Crystal & Functional & Interfacial energy [J m⁻²] \\
\hline
AlN (000$\bar{1}$) covered by Ta$_{2}$Co & ML-DFT-r2SCAN & 2.68 \\
InP (100) covered by BaGe$_{6}$ & ML-DFT-r2SCAN & -0.32 \\
Si (111) covered by ScH$_{2}$ & ML-DFT-r2SCAN & 0.61 \\
InAs (110) covered by Ti$_{2}$Pd$_{3}$ & ML-DFT-r2SCAN & 0.33 \\
In$_{2}$AsP (110) covered by Ti$_{2}$AlC & ML-DFT-r2SCAN & -0.31 \\
Pt3Ga on AlAs(110) & ML-DFT-r2SCAN & 0.02 \\
Si (111) covered by NiAl & ML-DFT-r2SCAN & 0.78 \\
InP (100) covered by ScNi$_{2}$Ga & ML-DFT-r2SCAN & -0.29 \\
6H-SiC (0001) covered by TaB & ML-DFT-r2SCAN & 2.96 \\
InP (100) covered by Au$_{5}$Sn & ML-DFT-r2SCAN & 0.27 \\
Au3Cu on O-terminated diamond(001) & ML-DFT-r2SCAN & -0.62 \\
Ru on InAs(001) & ML-DFT-r2SCAN & 1.19 \\